Machine-learning estimates, not calculations

## orthorhombic AuSn4(110) with a hexagonal hafnium(10-10) overlayer
surrogate r2SCAN+rVV10 results
interface separation energy: 2.88 J/m^2

## antifluorite sodium telluride (110) with a rhombohedral PdCoO2(0001) overlayer
surrogate r2SCAN+rVV10 results
remark: this method failed a lab check: work of separation
interface separation energy: 1.63 J/m^2